ML estimates for known or invented materials

lithium on c-BN(001) | ML-r2SCAN with HSE06 band edges (remark: this method failed a lab check) | n-type Schottky barrier 3.02 eV
ZrMo2 on gallium nitride (10-10) | ML-r2SCAN with HSE06 band edges (remark: this method failed a lab check) | n-type Schottky barrier 0.78 eV
yttrium dicarbide on zinc sulfide (110) | ML-r2SCAN with HSE06 band edges (remark: this method failed a lab check) | n-type Schottky barrier 1.06 eV
NbSn2 on AlGaN2(000-1) | ML-r2SCAN with HSE06 band edges (remark: this method failed a lab check) | n-type Schottky barrier 2.45 eV
tantalum monoboride on gallium nitride (000-1) | ML-r2SCAN with HSE06 band edges (remark: this method failed a lab check) | n-type Schottky barrier 0.18 eV
LaPt5 on AlGaAs2(110) | ML-r2SCAN with HSE06 band edges (remark: this method failed a lab check) | n-type Schottky barrier 0.97 eV
HfRh on aluminum nitride (10-10) | ML-r2SCAN with HSE06 band edges (remark: this method failed a lab check) | n-type Schottky barrier 2.60 eV
Pt3Pb on silicon(001) | ML-r2SCAN with HSE06 band edges (remark: this method failed a lab check) | n-type Schottky barrier 0.64 eV
molybdenum phosphide on InGaAs2(001) | ML-r2SCAN with HSE06 band edges (remark: this method failed a lab check) | n-type Schottky barrier -0.01 eV
Ta3Sb on gallium nitride (0001) | ML-r2SCAN with HSE06 band edges (remark: this method failed a lab check) | n-type Schottky barrier 0.52 eV
AuCu3 on gallium nitride (0001) | ML-r2SCAN with HSE06 band edges (remark: this method failed a lab check) | n-type Schottky barrier 1.05 eV
ErGa2 on SiGe(110) | ML-r2SCAN with HSE06 band edges (remark: this method failed a lab check; 4f levels left out) | n-type Schottky barrier 0.60 eV
VNi3 on diamond(111) | ML-r2SCAN with HSE06 band edges (remark: this method failed a lab check) | n-type Schottky barrier 4.21 eV
hafnium disilicide on β-Ga2O3(001) | ML-r2SCAN with HSE06 band edges (remark: this method failed a lab check) | n-type Schottky barrier -0.05 eV
MgAu on zinc oxide (000-1) | ML-r2SCAN with HSE06 band edges (remark: this method failed a lab check) | n-type Schottky barrier 0.12 eV
WIr3 on germanium(111) | ML-r2SCAN with HSE06 band edges (remark: this method failed a lab check) | n-type Schottky barrier 0.64 eV